ML estimates (not first-principles results):

At the ML-HSE06 level, a (301) slab of monoclinic BAsO4 (space group C2/c) (from the bulk band edges) shows an IP of 10.63 eV.

At the ML-r²SCAN+rVV10 level, amorphous Sn63Si21Mg16 oxide (remark: a learned potential made the glass) shows an E_form of -2.13 eV atom⁻¹.

At the ML-r²SCAN level, rhombohedral La4Zn3Sn (space group R-3m) shows an unscreened plasma frequency of 2.79 eV.

At the ML-r²SCAN level, BaYSn2Mg2 (space group P-3m1) shows a formation energy of -0.60 eV atom⁻¹.